Surrogate-model predictions

LaRu2(111) deposited on PrMg(110); ML-predicted r2SCAN+rVV10; work of separation 2.25 J/m^2
LuS(100) deposited on Sr3BiN(110); ML-predicted r2SCAN+rVV10 (remark: this method failed a lab check: work of separation); work of separation 0.46 J/m^2
Ni(111) on Sb2O3(100) (valentinite structure); ML-predicted r2SCAN+rVV10 (remark: this method failed a lab check: a work of adhesion's change between two substrates); work of separation 0.76 J/m^2
I4/mmm TiAl3(001) on P63/mmc SrCuAs(10-10); ML-predicted r2SCAN+rVV10 (remark: this method failed a lab check: work of separation); work of separation 1.7 J/m^2